At the ML-r2SCAN meta-GGA level, Ca4NF5 (Immm) shows an optical permittivity ε_opt of 2.78.

According to ML-HSE06 hybrid DFT, K10Li5Ga3Fe2O15 (R3) has an optical permittivity ε_opt of 2.84.

According to ML-r2SCAN meta-GGA, Ba6Ca4Zn5Cr5N20 (F-43m) has an optical permittivity ε_opt of 7.10.

According to ML-r2SCAN meta-GGA, NiAl2S4 (P-1) has a high-frequency dielectric constant ε_∞ (r2SCAN) of 6.94.